melt-quenched amorphous silicon zinc calcium phosphorus oxide (Zn/(Si+Zn+Ca+P) = 0.17, Ca/(Si+Zn+Ca+P) = 0.09, P/(Si+Zn+Ca+P) = 0.09) by ML-r²SCAN+rVV10 (remark: a learned potential made the glass) => Young's modulus (Y) 61 GPa
NaCa2ReN4 [Pmn21], Na migration by the interstitial mechanism, charge: 2, path: the easiest by ML-HSE06 on a learned potential's paths => migration energy 0.38 eV
Zr2VC [#194], (10-13) slab by ML-r²SCAN => WF 3.54 eV
KNaWMo2O10 [#19] by ML-r²SCAN+U and HSE06 => optical dielectric constant 3.38